ML estimates for known or invented materials (not first-principles results)

ML-r2SCAN with HSE06 band edges run on Cu3Se2/Si(001) stack, with segregated W (remark: this method failed a lab check) finished: Schottky barrier height for electrons = 0.44 eV
ML-r2SCAN with HSE06 band edges run on PdH/ZnO(0001) stack (remark: this method failed a lab check) finished: Schottky barrier height for electrons = 0.60 eV
ML-r2SCAN with HSE06 band edges run on Pd3P/3C-SiC(001) stack (remark: this method failed a lab check) finished: Schottky barrier height for electrons = 0.62 eV
ML-r2SCAN with HSE06 band edges run on NbIr/ZnSe(001) stack (remark: this method failed a lab check) finished: Schottky barrier height for electrons = 1.23 eV
ML-r2SCAN with HSE06 band edges run on MgRh on c-BN(110) (remark: this method failed a lab check) finished: Schottky barrier height for electrons = 2.69 eV
ML-r2SCAN with HSE06 band edges run on RuAl/3C-SiC(001) stack (remark: this method failed a lab check) finished: Schottky barrier height for electrons = 0.69 eV
ML-r2SCAN with HSE06 band edges run on V3Rh on β-Ga2O3(100) (remark: this method failed a lab check) finished: Schottky barrier height for electrons = 0.23 eV
ML-r2SCAN with HSE06 band edges run on Pt2Si/ZnS(110) stack (remark: this method failed a lab check) finished: Schottky barrier height for electrons = 1.68 eV
ML-r2SCAN with HSE06 band edges run on ErH2 on Si(001), with segregated B (remark: this method failed a lab check; 4f levels left out) finished: Schottky barrier height for electrons = 0.18 eV
ML-r2SCAN with HSE06 band edges run on Ca5Ge3/InGaP2(001) stack (remark: this method failed a lab check) finished: Schottky barrier height for electrons = 0.68 eV
ML-r2SCAN with HSE06 band edges run on TaS2/diamond(110) stack (remark: this method failed a lab check) finished: Schottky barrier height for electrons = 3.64 eV
ML-r2SCAN with HSE06 band edges run on HfPd3/AlGaN2(10-10) stack (remark: this method failed a lab check) finished: Schottky barrier height for electrons = 1.83 eV
ML-r2SCAN with HSE06 band edges run on Mn5Si3/InGaP2(001) stack (remark: this method failed a lab check) finished: Schottky barrier height for electrons = 0.78 eV
ML-r2SCAN with HSE06 band edges run on Sc5Pb3/O-terminated diamond(111) stack (remark: this method failed a lab check) finished: Schottky barrier height for electrons = 3.72 eV
ML-r2SCAN with HSE06 band edges run on V3Rh/Si(001) stack, with segregated Y (remark: this method failed a lab check) finished: Schottky barrier height for electrons = 0.40 eV
ML-r2SCAN with HSE06 band edges run on ZrAl3/β-Ga2O3(100) stack (remark: this method failed a lab check) finished: Schottky barrier height for electrons = 0.05 eV